Output of a DFT surrogate for possibly hypothetical materials (not calculations)

ML-DFT-r2SCAN gives BaU4Ge2 (P42/mnm, #136) a reflectance (dip in reflectance) of 51 %.

ML-DFT-r2SCAN predicts that Sc3Ir2Ge3 (P-62m) has a reflectance (dip in reflectance) of 46 %.

ML-DFT-r2SCAN gives Sc5RhAl2 (Pmmn) a reflectance (dip in reflectance) of 43 %.

ML-DFT-r2SCAN predicts that InSiS2 (P-6m2, #187) has a reflectance (dip in reflectance) of 21 %.

ML-DFT-r2SCAN predicts that Y4Zn4Ag2GePd4 (P4/mmm, #123) has a reflectance (dip in reflectance) of 42 %.

ML-DFT-r2SCAN predicts that TiZrBiSb (P-6m2) has a reflectance (dip in reflectance) of 44 %.

ML-DFT-r2SCAN gives Ti4GeC2Bi (P-6m2) a reflectance (dip in reflectance) of 43 %.

ML-DFT-r2SCAN predicts that Al4NbPt2Zn (Immm) has a reflectance (dip in reflectance) of 47 %.

ML-r2SCAN+rVV10 predicts that CaCuBiAs (P4/nmm, #129) has a reflectance (dip in reflectance) of 24 %.

ML-r2SCAN+rVV10 gives Sr2Au4FeSb3 (P-4m2, #115) a reflectance (dip in reflectance) of 47 %.

ML-DFT-r2SCAN predicts that HoRhP (P63/mmc) has a reflectance (dip in reflectance) of 36 %.

ML-r2SCAN+rVV10 predicts that ScHf2Sb (Cmcm, #63) has a reflectance (dip in reflectance) of 41 %.